Estimated by a model fitted to DFT

Compound  Method  Remark  Work of separation W_sep [J/m^2]
film of TaB₂(101̄1) on YCo₅(112̄1)  ML-r2SCAN+rVV10  -  4.04
Fd-3m C(100) on C2/m Al2O3(100)  ML-r2SCAN+rVV10  -  1.23
film of AlB₂(101̄1) on ScNbO₄(110)  ML-r2SCAN+rVV10  this method failed a lab check: work of separation  1.35
Fm-3m Cu(111) on P6/mmm YSi2(10-11)  ML-r2SCAN+rVV10  -  2.35
film of RhTe(101̄1) on YGe(001)  ML-r2SCAN+rVV10  -  1.87
film of Ru(101̄0) on ZrB₂(101̄1)  ML-r2SCAN+rVV10  -  4.74
NbN(001) (rock salt type) covered by Nb(110)  ML-r2SCAN+rVV10  this method has passed no lab check, and failed one on pairs that react  3.09
film of Nb(110) on CaGa₂As₂(112̄0)  ML-r2SCAN+rVV10  this method failed a lab check: work of separation  2.5
film of Gd₂BiO₂(001) on Ga₂AsP(100) [zincblende (110)]  ML-r2SCAN+rVV10  this method failed a lab check: work of separation  1.88
Al-terminated Ta₂AlC(0001) (211 MAX type) covered by Ir(001)  ML-r2SCAN+rVV10  this method has passed no lab check, and failed one on pairs that react  5.86
I-42m V3S(101) on P63/mmc Ti2GaC(0001)  ML-r2SCAN+rVV10  -  3.88
film of Rh₂P(110) on PrPt₂(110)  ML-r2SCAN+rVV10  -  3.11
P63/mmc Mo2GaC(10-10) on F-43m BN(110)  ML-r2SCAN+rVV10  this method failed a lab check: work of separation  1.13
film of TiSi₂(001) [Fddd] on CaBr₂(100)  ML-r2SCAN+rVV10  this method failed a lab check: work of separation  0.58
P4/mmm FePt(001) on Fm-3m Pd(100)  ML-r2SCAN+rVV10  -  5.53
film of Cr₅B₃(001) on Pt(100)  ML-r2SCAN+rVV10  -  6.31